Predictions of a model fitted to DFT (not first-principles results)

ML-r2SCAN+rVV10 gives Ba₂GeS₆Sn₃Te₃ (space group P1̄) a hole mass of 1.52 m_e.

ML-DFT (r2SCAN) gives a Nb contact on InGaP₂(001) an interface energy of -0.70 J/m².

ML-r2SCAN+rVV10 with HSE06 band edges predicts that a Te vacancy defect in Cs₃Ga₃STe₅ (space group P2₁2₁2) (in the growth limit that most favours this defect) (remark: further charges may be stable) has a formation energy with Fermi level in mid gap of 1.34 eV.

ML-hybrid DFT (HSE06) gives the (0001) CsGdS₂ surface (space group R3̄m) (from the bulk band edges) an ionization energy of 2.21 eV.

ML-DFT (r2SCAN) predicts that O₄₈Sc₂₃TiY₈ (space group P2) (remark: without LO-TO splitting) has a highest zone-center phonon frequency of 687 cm-1.

ML-DFT (r2SCAN) predicts that the Cu(H) alloy at 800 K has a free energy of segregation to grain boundaries of -0.20 eV.

ML-DFT-PBEsol predicts that the (101) surface of Nb5Ru6In (space group P2/m) has a surface energy of 2.34 J/m2.

ML-r2SCAN+rVV10 gives the (311̄) BBa₃O₄ surface (space group C2/m) a surface energy of 0.52 J/m2.

ML-r2SCAN+rVV10 gives GaN(0001)A [P6₃mc] on RbNdSe₂(0001) [R3̄m] (remark: this method failed a lab check) a work of separation of 0.38 J/m².

ML-r2SCAN with HSE06 band edges gives a H interstitial defect in O₂Ti (space group P2₁/c) (remark: further charges may be stable) a transition level above valence band (+1/0) of 3.35 eV.

ML-DFT (r2SCAN) gives a neutral Fe vacancy in FeMo3 (space group Pm-3m) (Fe-rich) a formation energy of 2.37 eV.

ML-DFT (r2SCAN) gives Pd3BrZn (space group Pmmn) a bulk modulus of 55 GPa.

ML-hybrid DFT (HSE06) predicts that AsHgO₆PbS (space group C2/m) has an estimated band gap of 4.15 eV.

ML-r2SCAN+rVV10 with HSE06 band edges predicts that CdCN₂(011̄2) [R3̄m] grown on Ge(110) [Fd3̄m], coincidence cell 2 has a valence offset (film less substrate) of -1.84 eV.

ML-RPBE predicts that the (210) HfLi surface (space group Pnma) has an adsorption energy of OH by RPBE of -2.06 eV.

ML-r2SCAN+D3 gives a-As₁₁Sb₂₀Se₂₃Si₁₆Te₃₀ (remark: a learned potential made the glass) a formation energy of -0.07 eV/atom.